According to ML-r2SCAN, Ir and Ta on each other's sites in TaIr in Pmma (charge: 0) has an energy cost of swapping two nearby atoms of 1.47 eV.

At the ML-r2SCAN level, Ba and In on each other's sites in Ba₃In₇Sn₃Au₆ in R3̄m (charge: 0) shows an energy cost of swapping two nearby atoms of 1.13 eV.

According to ML-r2SCAN, C and Ba on each other's sites in BaRe₂C₂ in I4/mmm (charge: 0) has an energy cost of swapping two nearby atoms of 8.34 eV.

According to ML-r2SCAN, Sb and Y on each other's sites in Y₃CuSbS₇ in P6₃ (charge: 0) has an energy cost of swapping two nearby atoms of 1.06 eV.

According to ML-r2SCAN, Ag and Rh on each other's sites in Zr₅Rh₄Ag in P4/mmm (charge: 0) has an energy cost of swapping two nearby atoms of -0.06 eV.

According to ML-r2SCAN, Al and Ge on each other's sites in Ca3Al2Ge2 in Immm (charge: 0) has an energy cost of swapping two nearby atoms of 0.70 eV.

At the ML-r²SCAN+U level, Zn and Al on each other's sites in ZnAl₃O₅ in P6₃22 (charge: 0) shows an energy cost of swapping two nearby atoms of 0.23 eV.

According to ML-r2SCAN, Ir and Sr on each other's sites in Sr4IrO6 in R-3c (charge: 0) has an energy cost of swapping two nearby atoms of 2.98 eV.

According to ML-r2SCAN, Si and Sr on each other's sites in SrSiO₃ (strontium metasilicate) in I4/mcm (charge: 0) has an energy cost of swapping two nearby atoms of 7.57 eV.

At the ML-r2SCAN level, Se and Y on each other's sites in Y₄AlSe₃ in I4/mmm (charge: 0) shows an energy cost of swapping two nearby atoms of 7.38 eV.

At the ML-r2SCAN level, Ir and Os on each other's sites in InIrOs in Pmma (charge: 0) shows an energy cost of swapping two nearby atoms of -0.27 eV.

According to ML-r2SCAN, Fe and Sc on each other's sites in Sc₃FeC₄ in Immm (charge: 0) has an energy cost of swapping two nearby atoms of 3.14 eV.

At the ML-r²SCAN+U level, Np and K on each other's sites in KNp₃O₉ in Pm (charge: 0) shows an energy cost of swapping two nearby atoms of 3.17 eV.

According to ML-r2SCAN, Al and Sc on each other's sites in Sc3Cr2Al18 in Fd-3m (charge: 0) has an energy cost of swapping two nearby atoms of 1.35 eV.

According to ML-r²SCAN+rVV10, Bi and In on each other's sites in Bi₂In₄O₉ in P2₁/m (charge: 0) has an energy cost of swapping two nearby atoms of 1.31 eV.

At the ML-r2SCAN level, Y and Mo on each other's sites in YMo₂N₃ in Cmcm (charge: 0) shows an energy cost of swapping two nearby atoms of 3.09 eV.

According to ML-r2SCAN, Si and Ta on each other's sites in Ta₅Si₄ in P4₁2₁2 (charge: 0) has an energy cost of swapping two nearby atoms of 3.63 eV.

At the ML-r2SCAN level, Ge and W on each other's sites in YW2Ge2 in I4/mmm (charge: 0) shows an energy cost of swapping two nearby atoms of 2.95 eV.

According to ML-r2SCAN, Au and Zn on each other's sites in Ti₅Zn₄Au in P4/mmm (charge: 0) has an energy cost of swapping two nearby atoms of 0.06 eV.

At the ML-r2SCAN level, Cr and Ge on each other's sites in Ti4CrGe3 in P-31m (charge: 0) shows an energy cost of swapping two nearby atoms of 1.88 eV.

At the ML-r2SCAN level, Lu and La on each other's sites in LaLuHf2O7 in Imma (charge: 0) shows an energy cost of swapping two nearby atoms of 0.55 eV.

At the ML-r²SCAN+U level, U and Li on each other's sites in Li3UF6 in Pm (charge: 0) shows an energy cost of swapping two nearby atoms of 2.33 eV.

At the ML-r2SCAN level, Cd and Au on each other's sites in Sr₂Au₃Cd₅ in Ibam (charge: 0) shows an energy cost of swapping two nearby atoms of 0.21 eV.

At the ML-r2SCAN level, Na and Mn on each other's sites in NaMnO2 in P63/mmc (charge: 0) shows an energy cost of swapping two nearby atoms of 2.01 eV.

According to ML-r2SCAN, Ni and Si on each other's sites in Ni₂Si (dinickel silicide) in I4/mmm (charge: 0) has an energy cost of swapping two nearby atoms of 2.26 eV.

At the ML-r2SCAN level, Al and B on each other's sites in B₂Al₅ in C2/m (charge: 0) shows an energy cost of swapping two nearby atoms of 2.28 eV.

At the ML-r2SCAN level, Co and Sc on each other's sites in Sc₄Mg₃Co in P4/mmm (charge: 0) shows an energy cost of swapping two nearby atoms of 1.77 eV.

At the ML-r2SCAN level, S and U on each other's sites in UO2(SO4) in P21/c (charge: 0) shows an energy cost of swapping two nearby atoms of 4.84 eV.

According to ML-r2SCAN, Pt and Zn on each other's sites in Pt₂Zn in I4/mmm (charge: 0) has an energy cost of swapping two nearby atoms of 1.12 eV.

According to ML-r2SCAN, Ga and Zr on each other's sites in YZrGa in Pnma (charge: 0) has an energy cost of swapping two nearby atoms of 1.74 eV.

According to ML-r2SCAN, Cu and Ti on each other's sites in Ti₈Ga₂CuSn in Imm2 (charge: 0) has an energy cost of swapping two nearby atoms of 0.47 eV.

At the ML-r2SCAN level, W and Y on each other's sites in Y6WO12 in R-3 (charge: 0) shows an energy cost of swapping two nearby atoms of 2.18 eV.